crystal  method  remark  electron Schottky barrier [eV]
Ga2AsP (001)/TiPt8 interface  ML-r2SCAN with HSE06 band edges  this method failed a lab check  1.08
SiGe (110)/TiNi interface  ML-r2SCAN with HSE06 band edges  this method failed a lab check  0.54
Si (111)/NbTe2 interface, with Te segregation  ML-r2SCAN with HSE06 band edges  this method failed a lab check  0.24
GaN (10-10)/ScB12 interface  ML-r2SCAN with HSE06 band edges  this method failed a lab check  0.73